Si(110)/HfOs interface by ML-r²SCAN with HSE06 band edges (remark: this method failed a lab check) → electron barrier 0.3 eV
Zn0.5Cd0.5Se/In0.0625Al0.9375As0.375Sb0.625 on GaSb(001) by ML-HSE06 + spin-orbit coupling (remark: this method failed a lab check) → electron barrier from the first layer into the second 0.8 eV
SrZrₓSn₁₋ₓO₃ (x = 0.75)/Ba₀.₅Ca₀.₅Zr₀.₂₅Hf₀.₇₅O₃ heterojunction, coherently strained to (001)-oriented SrTiO₃ by an ML model of a dielectric-dependent hybrid + spin-orbit coupling (remark: this method failed a lab check) → electron barrier from the first layer into the second -0.4 eV
Ca₂Zr₆Zn₂InPd₈Pt₃ (space group P4/mbm, No. 127) by ML-r2SCAN meta-GGA → predicted band gap 0.0 eV
amorphous Zr40Y34Al14Sr12 oxide by ML-r²SCAN+rVV10 (remark: a learned potential made the glass) → formation energy -3.6 eV/atom
AlSb(001)/NbAu₂ interface by ML-r2SCAN meta-GGA → interface energy 0.8 J/m²
LiCu₇In₈Sb₁₆ (space group I4̄, No. 82) by ML-HSEsol → predicted band gap 0.0 eV
C15H18O3S (space group P21) by ML-r²SCAN+rVV10 → hole mass 11 m_e
amorphous HfO₂ with a crystalline TcN metal gate by ML-r2SCAN meta-GGA (remark: a learned potential made the glass; this method failed a lab check) → effective work function 4.3 eV
amorphous ZrO₂ with a Re₃Mo metal gate by ML-r2SCAN meta-GGA (remark: a learned potential made the glass) → unrelaxed work of separation 3.0 J/m²
BaSn₂(OH)₆ (space group R3̄, No. 148) by ML-r2SCAN meta-GGA → shear modulus 9 GPa
two-layer CoNiS₄ slab by ML-r²SCAN+rVV10 (remark: this method failed a lab check) → work of separation 0.79 J/m²
film of RuO₂(110) on CaS(100) by ML-r²SCAN+rVV10 with HSE06 band edges (remark: this method failed a lab check) → electron barrier 2.5 eV
NaTaO₃/SrZrO₃ heterojunction, coherently strained to (001)-oriented SrHfO₃ by an ML model of a dielectric-dependent hybrid + spin-orbit coupling (remark: this method failed a lab check) → electron barrier from the first layer into the second 1.6 eV
TiTe on GaN(0001) by ML-r²SCAN with HSE06 band edges (remark: this method failed a lab check) → electron barrier 0.1 eV
ZrTi₆Al₄Co₂Ni₃ (space group I4/mmm, No. 139) by ML-r2SCAN meta-GGA → plasma frequency 2.1 eV